Estimated by a model fitted to DFT

| compound | space group | system | functional | remark | result |
|---|---|---|---|---|---|
| zirconium(IV) silicate (ZrSiO4) | I4_1/amd, No. 141 | lanthanum-titanium pair (LaSi–TiSi) | ML-estimated DFT-HSE06 | - | E_bind (energy released on pairing) for La_Si^× + Ti_Si^× → (La_Si-Ti_Si)^× 0.27 eV |
| gallium monoarsenide (GaAs) | - | tellurium-lithium pair (Te_As–Li_i) | ML-predicted DFT-HSE06 | - | E_bind (energy released on pairing) for Te_As^• + Li_i^• → (Te_As-Li_i)^•• -0.34 eV |
| h-boron nitride | P6_3/mmc, No. 194 | cadmium-vacancy pair (CdB–VB) | ML-DFT-HSE06 | - | E_bind (energy released on pairing) for EF at midgap 2.29 eV |
| polar orthorhombic hafnium(IV) oxide | Pca2_1, No. 29 | fluorine-sulfur pair (FO–SO) | surrogate DFT-HSE06 | shallow levels aren't counted | (−1/−3) transition level above the valence band 5.82 eV |
| bixbyite In2O3 | Ia-3 | interstitial Li next to interstitial O | estimated DFT-HSE06 | shallow levels aren't counted | (+1/−1) transition level above the valence band 1.98 eV |
| TiC | Fm-3m | K migration by the vacancy mechanism, rock-salt, on C's site, paired with a vacancy of C | surrogate DFT-r2SCAN | - | migration barrier 4.76 eV |
| 4H-carborundum | P6_3mc, No. 186 | fluorine-magnesium pair (FC–MgSi) | estimated DFT-HSE06 | - | E_bind (energy released on pairing) for F_C^••• + Mg_Si′′ → (F_C-Mg_Si)^• 4.32 eV |
| hafnium zirconate (HfZrO4) | Pc, No. 7 | beryllium-fluorine pair (BeZr–FO), ordered arrangement of the alloy atoms | ML-estimated DFT-HSE06 | - | E_bind (energy released on pairing) for Be_Zr′′ + F_O′ → (Be_Zr-F_O)′′′ 0.53 eV |
| corundum (aluminum(III) oxide) | - | boron-titanium pair (BAl–TiAl) | ML-estimated DFT-HSE06 | shallow levels aren't counted | (0/−1) acceptor level above the valence band 5.94 eV |
| monoclinic ZrO2 | P21/c | S on O's site next to interstitial Fe | ML-predicted DFT-HSE06 | shallow levels aren't counted | (0/−1) acceptor level above the valence band 4.98 eV |
| cadmium(II) telluride (CdTe) | - | lithium-chlorine pair (Li_Cd–Cl_i) | estimated DFT-HSE06 | shallow levels aren't counted | (0/−2) transition level above the valence band 0.97 eV |
| zinc monoselenide (ZnSe) | - | copper-oxygen pair (Cu_Zn–O_i) | ML-predicted DFT-HSE06 | - | E_bind (energy released on pairing) for Cu_Zn′ + O_i^× → (Cu_Zn-O_i)′ 0.15 eV |
| Si | Fd-3m | Cu migration by the interstitial mechanism, diamond-cubic, charge +2 | surrogate DFT-HSE06 | - | migration barrier 0.34 eV |
| cassiterite (tin(IV) oxide) | - | hafnium-vacancy pair (HfSn–VSn) | ML-predicted DFT-HSE06 | shallow levels aren't counted | (+2/+1) double donor level above the valence band 0.08 eV |
| 2H-tungsten(IV) selenide | P6_3/mmc, No. 194 | oxygen-tin pair (OSe–SnW) | ML-estimated DFT-HSE06 | - | E_bind (energy released on pairing) for O_Se^× + Sn_W^× → (O_Se-Sn_W)^× 0.23 eV |
| gallium sesquioxide (Ga2O3) | C2/m, No. 12 | interstitial carbon (C_i) diffusion, β-phase, 2- charge state | estimated DFT-r2SCAN | - | migration barrier 1.53 eV |
| magnesium monoxide (MgO) | - | lanthanum-chlorine pair (La_Mg–Cl_i) | surrogate DFT-HSE06 | shallow levels aren't counted | (+2/+1) double donor level above the valence band 2.67 eV |
| tetragonal strontium titanium trioxide | I4/mcm, No. 140 | iron-magnesium pair (FeTi–MgTi) | estimated DFT-HSE06 | shallow levels aren't counted | (+1/−1) transition level below the conduction band 2.63 eV |
| anatase TiO2 | I41/amd | As on O's site next to Sr on Ti's site | estimated DFT-HSE06 | shallow levels aren't counted | (+5/+3) transition level above the valence band 1.8 eV |
| 2H-tungsten(IV) sulfide | P6_3/mmc, No. 194 | carbon-magnesium pair (CW–MgW) | ML-estimated DFT-HSE06 | shallow levels aren't counted | (0/−1) acceptor level above the valence band 0.41 eV |
| gallium mononitride (GaN) | - | carbon-selenium pair (CN–SeN) | ML-predicted DFT-HSE06 | - | E_bind (energy released on pairing) for EF at the VBM -0.06 eV |
| rutile GeO2 | P42/mnm | Cl on O's site next to Si on Ge's site | ML-predicted DFT-HSE06 | - | E_bind (energy released on pairing) for Cl_O^• + Si_Ge^× → (Cl_O-Si_Ge)^• -0.03 eV |
| zinc-blende SiGe | - | boron-beryllium pair (B_Ge–Be_i), ordered arrangement of the alloy atoms | surrogate DFT-HSE06 | - | E_bind (energy released on pairing) for B_Ge′ + Be_i^•• → (B_Ge-Be_i)^• 0.87 eV |
| zinc telluride (ZnTe) | - | interstitial phosphorus (P_i) diffusion, 1+ charge state | ML-predicted DFT-r2SCAN | - | migration barrier 0.55 eV |